crystal	symmetry	case	functional	remark	result
film of Ta2C(01-11) on hexagonal MoS2(0001)	-	-	ML-r2SCAN+rVV10 with HSE06 band edges	this method failed a lab check	n-type barrier height 0.57 eV
Al2CuAgSe3S	C2	-	ML-DFT (r2SCAN)	without LO-TO splitting	highest phonon wavenumber at q = 0 (without LO–TO splitting) 417 1/cm
Cs2LiAlP2	Cmce, no. 64	-	ML-DFT (r2SCAN)	-	clamped-ion dielectric permittivity ε(∞) 5.73
La2SbAsO8	C2, no. 5	Sb-site vacancy (V_Sb)	ML-hybrid DFT (HSE06)	further charges may be stable	(0/-) acceptor level above the valence band 2.01 eV
Zn2P3SeS6	I4/mcm, no. 140	-	ML-hybrid DFT (HSE06)	-	formation energy per atom -0.36 eV atom⁻¹
Sc12Bi6Ir3Pd2	R3, no. 146	(01-15) slab	ML-DFT (r2SCAN)	-	specific surface energy 1.08 J/m²
Cs3Bi7Se12	Cm, no. 8	-	ML-r2SCAN+rVV10	-	conduction-band effective mass 0.259 m_0
InAlP (75% In)–In0.0625Al0.5625Ga0.375As heterointerface on GaAs(001)	-	-	ML-HSE06+SOC	this method failed a lab check	conduction band step from In0.75Al0.25P to In0.0625Al0.5625Ga0.375As 0.16 eV